# Surrogate-model predictions for real and hypothetical materials

Ba2Zn8Cu3Pd (space group F222) | ML-r²SCAN | real part of the dielectric constant at a wavelength of 633 nm: -10.1
monoclinic CaRhPt₃ (space group P2₁/m, No. 11) | ML-r²SCAN | real part of the dielectric constant at a wavelength of 633 nm: -10.4
tetragonal WPt (space group P4/mmm, No. 123) | ML-r²SCAN | real part of the dielectric constant at a wavelength of 633 nm: 0.9
Y4AuBN (space group Cmcm) | ML-r²SCAN | real part of the dielectric constant at a wavelength of 633 nm: 2.5
Ac3Al3Si7 (space group Amm2) | ML-r²SCAN | real part of the dielectric constant at a wavelength of 633 nm: 3.0
BeCu4Sn2Te3Se4 (space group Cmmm) | ML-r²SCAN | real part of the dielectric constant at a wavelength of 633 nm: 7.0
tetragonal Hf₈Te₁₆RuRh (space group I4̄m2, No. 119) | ML-r²SCAN | real part of the dielectric constant at a wavelength of 633 nm: 8.8
tetragonal BaAg₂Mo₆ (space group P4/mmm, No. 123) | ML-r²SCAN | real part of the dielectric constant at a wavelength of 633 nm: 1.6
hexagonal BiGa₃Al₃ (space group P6₃/m, No. 176) | ML-r²SCAN | real part of the dielectric constant at a wavelength of 633 nm: -46.0
monoclinic Rb₂LaTa₄V₁₄O₃₈ (space group Pm, No. 6) | ML-r²SCAN | real part of the dielectric constant at a wavelength of 633 nm: 4.2
hexagonal Co₃Ni₅ (space group P6̄m2, No. 187) | ML-r²SCAN | real part of the dielectric constant at a wavelength of 633 nm: -13.2
orthorhombic PrRuSn (space group Pnma, No. 62) | ML-r²SCAN | real part of the dielectric constant at a wavelength of 633 nm: 4.5
orthorhombic Sr₈TiSb₆Ir₅ (space group Fmm2, No. 42) | ML-r²SCAN+rVV10 | real part of the dielectric constant at a wavelength of 633 nm: 4.8
rhombohedral La₉V₈Co₂Pd₆Rh₁₁ (space group R3̄m, No. 166) | ML-r²SCAN | real part of the dielectric constant at a wavelength of 633 nm: 1.0
monoclinic Mg₈Ir₂Zn (space group C2/m, No. 12) | ML-r²SCAN | real part of the dielectric constant at a wavelength of 633 nm: -8.7
Zr12Co10Ir2Pd8Rh3 (space group Amm2) | ML-r²SCAN | real part of the dielectric constant at a wavelength of 633 nm: 6.2